# Machine-learning estimates for possibly hypothetical materials

compound; method; remark; predicted gap with tail states [eV]
amorphous Mg0.51Si0.38Sr0.11O0.987N0.262; ML-HSE06 hybrid DFT; a learned potential made the glass; 4.09